Approximate values from a learned model for possibly hypothetical materials (not calculations)

With ML-r2SCAN meta-GGA, we obtain for TaGa2H6 (P4mm) a ΔH_f of 0.01 eV per atom. With ML-r2SCAN+rVV10, we obtain for InCa3AsS3(1 0 0) (Pm-3m) a surface energy of 0.55 J/m2. Calculations on I in Al at 550 K with ML-r2SCAN meta-GGA yield a Gibbs free energy of grain boundary segregation of -1.79 eV. With ML-r2SCAN+rVV10, we obtain for BaBi2Te4 (R-3m) (at 300 K) an isotopically pure lattice thermal conductivity of 1.45 W/m·K. Calculations on AgPdSr6 (P-31c) with ML-r2SCAN meta-GGA yield a plasma energy ħω_p of 1.98 eV. With ML-r2SCAN+rVV10, we obtain for a stack of two AlTe monolayers (remark: this method failed a lab check) a work of separation of 0.215 J/m2. With ML-r2SCAN+rVV10, we obtain for AgSr2As2 (C2/m) a ΔH_f of -0.99 eV per atom. Calculations on Be4B on AlAs(001) with ML-r2SCAN meta-GGA yield a γ_int of 1.49 J/m2. Calculations on the (01-12) surface of Sc4CuRh2 (R-3m) with ML-r2SCAN meta-GGA yield a surface energy of 1.36 J/m2. With ML-r2SCAN meta-GGA, we obtain for NiCoSb(1 1 1) (P4/nmm) a surface energy of 1.05 J/m2. Calculations on NbO5As (Pnma) with ML-HSE06 hybrid DFT yield a ΔH_f of -2.01 eV per atom. Calculations on Hf4Y3Li3N3F19 (P3m1) with ML-G0W0 with spin-orbit coupling yield an estimated band gap E_g of 6.05 eV. With ML-r2SCAN+rVV10, we obtain for amorphous Zn51Al49 oxide (remark: a learned potential made the glass) an energy of formation from the elements of -2.46 eV per atom. With ML-r2SCAN meta-GGA, we obtain for Gd4Al4O11 (Pm) an electronic dielectric constant of 5.30. With ML-r2SCAN meta-GGA, we obtain for Ni4CdTi(3 3 1) (F-43m) a surface energy of 2.11 J/m2. Calculations on AgAlSe2(101) deposited on NaBr(100) with ML-r2SCAN+rVV10 (remark: this method failed a lab check) yield a work of separation of 0.28 J/m2. With ML-r2SCAN+rVV10, we obtain for the Y(10-10)/single-layer WS2 contact an energy per unit area to separate the interface into unrelaxed slabs of 1.78 J/m2. With ML-r2SCAN+rVV10 with HSE06 band edges, we obtain for the ilmenite-type CaSnO3(0001)/Ba2MgWO6(100) heterojunction a VBO (CaSnO3 relative to Ba2MgWO6) of -0.68 eV. Calculations on PbSr3SeS3 (P-1) with ML-HSEsol yield an estimated band gap E_g of 2.67 eV. Calculations on AlScMnSe4 (Imma) with ML-r2SCAN and PBEsol+U yield a total (electronic + ionic) dielectric constant of 16.1. Calculations on amorphous Al67B33 oxynitride with 52% N with ML-r2SCAN+rVV10 (remark: a learned potential made the glass) yield a density ρ of 2.81 g cm⁻³. With ML-r2SCAN+U, we obtain for CuTl2P2O7 (P-42_1m) a bulk elastic modulus of 43.2 GPa. With ML-r2SCAN meta-GGA, we obtain for LiNbCrRu6 (P63/mmc) a ΔH_f of 0.02 eV per atom. With ML-HSE06 hybrid DFT, we obtain for Rh3LiCs2F12 (R-3m) an estimated band gap E_g of 3.34 eV.